Values estimated by a neural network for known or invented materials (not calculations)

When Sm14HgTe11S14 in Pc is calculated with ML-r²SCAN+rVV10 shifted to the HSE06 gap, the direct absorption at 589 nm is 5.3 per μm.

When NaAgGa<sub>2</sub>Te<sub>4</sub> in I-4, No. 82 is calculated with ML-r²SCAN+rVV10 shifted to the HSE06 gap, the direct absorption at 589 nm is 1.7 per μm.

When Na3Li6V4Si14N3O38 in P-1 is calculated with ML-r²SCAN shifted to the HSE06 gap, the direct absorption at 589 nm is 0.0 per μm.

When K2Ge3F8 in C2/m is calculated with ML-r²SCAN+rVV10 shifted to the HSE06 gap, the direct absorption at 589 nm is 0.0 per μm.

When Fr<sub>2</sub>HgSeF<sub>6</sub> in I4/mmm, No. 139 is calculated with ML-r²SCAN+rVV10 shifted to the HSE06 gap, the direct absorption at 589 nm is 0.0 per μm.

When Tl<sub>2</sub>SiGeSe<sub>2</sub>S<sub>2</sub> in P2<sub>1</sub>/m, No. 11 is calculated with ML-r²SCAN shifted to the HSE06 gap, the direct absorption at 589 nm is 0.3 per μm.

When K<sub>3</sub>BiCl<sub>6</sub> in P4<sub>2</sub>/m, No. 84 is calculated with ML-r²SCAN+rVV10 shifted to the HSE06 gap, the direct absorption at 589 nm is 0.0 per μm.

We ran ML-r²SCAN+U shifted to the HSE06 gap on YFeCl<sub>5</sub> in C2/c, No. 15 and found that its direct absorption at 589 nm is 0.0 per μm.

When C<sub>12</sub>H<sub>18</sub>Ga<sub>2</sub>CuO<sub>6</sub> in P2<sub>1</sub>, No. 4 is calculated with ML-r²SCAN+rVV10 shifted to the HSE06 gap, the direct absorption at 589 nm is 0.0 per μm.

When SrGa<sub>2</sub>F<sub>8</sub> in C2/m, No. 12 is calculated with ML-r²SCAN shifted to the HSE06 gap, the direct absorption at 589 nm is 0.0 per μm.

We ran ML-r²SCAN+rVV10 shifted to the HSE06 gap on P2Te3 in P21/c and found that its direct absorption at 589 nm is 17.6 per μm.

When BaZr<sub>7</sub>Ge<sub>2</sub>B<sub>2</sub>O<sub>22</sub> in P2<sub>1</sub>/c, No. 14 is calculated with ML-r²SCAN shifted to the HSE06 gap, the direct absorption at 589 nm is 0.0 per μm.

We ran ML-r²SCAN+U shifted to the HSE06 gap on Ni<sub>2</sub>SnO<sub>4</sub> in Fd-3m, No. 227 and found that its direct absorption at 589 nm is 0.0 per μm.

We ran ML-r²SCAN+U shifted to the HSE06 gap on MnPt<sub>3</sub>O<sub>6</sub> in Cmmm, No. 65 and found that its direct absorption at 589 nm is 8.3 per μm.

We ran ML-r²SCAN+U shifted to the HSE06 gap on K2NpF6 in P-62m and found that its direct absorption at 589 nm is 0.0 per μm.

We ran ML-r²SCAN+rVV10 shifted to the HSE06 gap on Rb3ScAs2 in Ibam and found that its direct absorption at 589 nm is 3.6 per μm.